The (113) facet of La₄Y₄TiSiAg₆ (space group No. 123) was studied in an ML model of the study of adsorption in HSE06 (starting from r2SCAN's structures), where its S adsorption energy (HSE06) equals -3.59 eV.

Within ML-DFT-r2SCAN, ThAsSe (space group No. 129) is found to have a bulk modulus B of 94 GPa.

TiOF₂ (space group No. 123) was studied in ML-DFT-r2SCAN, where its G equals 81 GPa.

Within ML-GW (G0W0 from r2SCAN), CaGa2O4 (space group Pnma) is found to have an estimated electronic band gap of 5.79 eV.

Within ML-DFT-HSE06, Cr₂PdF₉ (space group No. 63) is found to have an estimated electronic band gap of 2.23 eV.

C18H28N2Si2 (space group P-1) was studied in ML-r2SCAN+rVV10, where its CBM effective mass equals 5.2 m0.

Sb(0001) on Pt2Si(100) (ThH2 structure) was studied in ML-r2SCAN+rVV10 (remark: this method failed a lab check), where its work of separation W_sep equals 1.32 J/m2.

Within ML-DFT-r2SCAN, Hf₂CuAl₃ (space group No. 166) is found to have a Drude plasma frequency of 3.73 eV.

Within ML-r2SCAN+rVV10 with HSE06 band edges, the Cu(111)–zircon-structured HfSiO₄(101) interface is found to have a Schottky barrier Φn of 3.84 eV.

The (211) facet of VTc₄Ir₃ (space group No. 140) was studied in ML-DFT-r2SCAN, where its work function equals 4.71 eV.

Ba₃Y₈Mn₃Al₂S₂₁ (space group No. 15) was studied in ML-DFT-r2SCAN, where its total (electronic + ionic) dielectric constant equals 16.8.

Within ML-DFT-PBEsol, NiAu₆ (space group No. 12) is found to have a G of 28.7 GPa.

Within ML-r2SCAN+rVV10 with HSE06 band edges, monolayer SnO on 1T-TaS2 (remark: this method failed a lab check) is found to have a Schottky barrier Φn of 2.80 eV.

The (104) facet of MnFe₃Al₄ (space group No. 123) was studied in ML-RPBE, where its O adsorption energy (RPBE) equals -0.90 eV.

The (101̄0) facet of NbTcSi (space group No. 189) was studied in ML-DFT-PBEsol, where its work function equals 4.40 eV.

Within an ML model of a dielectric-dependent hybrid+SOC, the junction between BiYO₃ and Sr₀.₅Pb₀.₅Sn₀.₅Ge₀.₅O₃, (001) orientation, at the in-plane lattice constant of KTaO₃ (remark: this method failed a lab check) is found to have a valence band step from the second layer to the first layer of 0.66 eV.